Estimates from a network trained on simulations for known or invented materials (not calculations)

## MgAs$_{2}$ (I4$_{1}$22, tetragonal), N$_{\mathrm{As}}$
ML-r2SCAN with HSE06 band edges results
remark: further charges may be stable
transition level above valence band (+1/0): 0.10 eV

## AlGa$_{3}$As$_{4}$ (P$\bar{4}$3m, cubic), As$_{\mathrm{Al}}$
ML-DD-RSH-CAM results
remark: further charges may be stable
transition level above valence band (+1/0): 1.14 eV

## AlMoO$_{4}$Cl (C2/m, monoclinic), V$_{\mathrm{O}}$
ML-HSE06 results
remark: further charges may be stable
transition level above valence band (+1/0): 3.44 eV

## MgInGaO$_{4}$ (R3m, rhombohedral), In$_{\mathrm{Mg}}$
ML-r2SCAN with HSE06 band edges results
remark: further charges may be stable
transition level above valence band (+1/0): 3.59 eV

## Ag$_{2}$SnTeS$_{2}$ (Imm2, orthorhombic), Ba$_{\mathrm{Ag}}$
ML-r2SCAN+rVV10 with HSE06 band edges results
remark: further charges may be stable
transition level above valence band (+1/0): 0.91 eV

## zirconium trisulfide (P2$_{1}$/m, monoclinic), P$_{\mathrm{S}}$
ML-HSE06 results
remark: further charges may be stable
transition level above valence band (+1/0): 1.11 eV

## dysprosium iodate (P2$_{1}$/c, monoclinic), F$_{\mathrm{O}}$
ML-HSE06 results
remark: further charges may be stable; 4f levels left out
transition level above valence band (+1/0): 2.61 eV

## beta-aluminum fluoride, Ge$_{\mathrm{Al}}$
ML-r2SCAN with HSE06 band edges results
remark: further charges may be stable
transition level above valence band (+1/0): 6.64 eV

## lithium niobate (R3c, rhombohedral), Co$_{\mathrm{Nb}}$
ML-r2SCAN with HSE06 band edges results
remark: further charges may be stable
transition level above valence band (+1/0): 1.55 eV

## Sr6Pd5O15 (C2), N on O's site
ML-HSE06 results
remark: further charges may be stable
transition level above valence band (+1/0): 0.17 eV

## Li6Gd(BO3)3 (P21/c), Gd on Li's site
ML-r2SCAN with HSE06 band edges results
remark: further charges may be stable
transition level above valence band (+1/0): 5.21 eV

## NaSrB$_{5}$O$_{9}$ (P2$_{1}$/c, monoclinic), Cl$_{\mathrm{O}}$
ML-HSE06 results
remark: further charges may be stable
transition level above valence band (+1/0): 5.01 eV

## Sr7Zr(BO3)6 (R-3), B vacancy
ML-HSE06 results
remark: further charges may be stable
transition level above valence band (+1/0): 1.51 eV

## Na$_{4}$MoSe$_{5}$ (I4, tetragonal), H$_{\mathrm{i}}$
ML-r2SCAN with HSE06 band edges results
remark: further charges may be stable
transition level above valence band (+1/0): 0.88 eV

## BaHf$_{2}$O$_{5}$ (C2/m, monoclinic), V$_{\mathrm{O}}$
ML-DD-RSH-CAM results
remark: further charges may be stable
transition level above valence band (+1/0): 5.41 eV

## LiGaGe$_{2}$O$_{6}$ (C2/c, monoclinic), Ge$_{\mathrm{i}}$
ML-r2SCAN with HSE06 band edges results
remark: further charges may be stable
transition level above valence band (+1/0): 4.21 eV

## carbon (Fd$\bar{3}$m, cubic), H$_{\mathrm{i}}$
ML-HSE06 results
remark: further charges may be stable
transition level above valence band (+1/0): 1.41 eV

## C$_{25}$H$_{31}$O$_{2}$Rh (P1, triclinic), V$_{\mathrm{O}}$
ML-HSE06 results
remark: further charges may be stable
transition level above valence band (+1/0): 0.50 eV

## GaAl$_{3}$Sb$_{4}$ (P$\bar{4}$3m, cubic), Si$_{\mathrm{Ga}}$
ML-r2SCAN+rVV10 with HSE06 band edges results
remark: further charges may be stable
transition level above valence band (+1/0): 1.10 eV

## CaZrV$_{2}$O$_{8}$ (I$\bar{4}$m2, tetragonal), Br$_{\mathrm{O}}$
ML-HSE06 results
remark: further charges may be stable
transition level above valence band (+1/0): 2.88 eV

## strontium fluorochloride (P4/nmm, tetragonal), O$_{\mathrm{F}}$
ML-HSE06 results
remark: further charges may be stable
transition level above valence band (+1/0): 1.81 eV

## AlNbO4 (C2/m), W on Nb's site
ML-r2SCAN with HSE06 band edges results
remark: further charges may be stable
transition level above valence band (+1/0): 4.03 eV

## Al$_{4}$HfCSe$_{6}$ (F$\bar{4}$3m, cubic), V$_{\mathrm{Hf}}$
ML-HSE06 results
remark: further charges may be stable
transition level above valence band (+1/0): 0.71 eV

## NaBa$_{2}$NpO$_{6}$ (C2/m, monoclinic), Zr$_{\mathrm{Np}}$
ML-HSE06 results
remark: further charges may be stable
transition level above valence band (+1/0): 1.00 eV

## MgCl$_{2}$·H$_{2}$O (Pnma, orthorhombic), V$_{\mathrm{O}}$
ML-DD-RSH-CAM results
remark: further charges may be stable
transition level above valence band (+1/0): 3.33 eV

## Ag$_{3}$NbSe$_{2}$S$_{2}$ (Cmm2, orthorhombic), H$_{\mathrm{i}}$
ML-r2SCAN+rVV10 with HSE06 band edges results
remark: further charges may be stable
transition level above valence band (+1/0): 0.99 eV

## HgCdS$_{2}$ (Pmn2$_{1}$, orthorhombic), Te$_{\mathrm{S}}$
ML-HSE06 results
remark: further charges may be stable
transition level above valence band (+1/0): 0.19 eV

## lithium orthogermanate (Cmcm, orthorhombic), Fe$_{\mathrm{Li}}$
ML-DD-RSH-CAM results
remark: further charges may be stable
transition level above valence band (+1/0): 7.21 eV

## BaB$_{2}$Se$_{6}$ (Cmce, orthorhombic), As$_{\mathrm{Se}}$
ML-HSE06 results
remark: further charges may be stable
transition level above valence band (+1/0): 0.79 eV

## Ca$_{5}$MgZnCdTe$_{8}$ (C2/m, monoclinic), Ca$_{\mathrm{i}}$
ML-r2SCAN+rVV10 with HSE06 band edges results
remark: further charges may be stable
transition level above valence band (+1/0): 1.62 eV

## magnesium selenate (Cmcm, orthorhombic), At$_{\mathrm{O}}$
ML-r2SCAN with HSE06 band edges results
remark: further charges may be stable
transition level above valence band (+1/0): 3.07 eV

## cadmium sulfide (R3m, rhombohedral), Tb$_{\mathrm{Cd}}$
ML-HSE06 results
remark: further charges may be stable; 4f levels left out
transition level above valence band (+1/0): 2.16 eV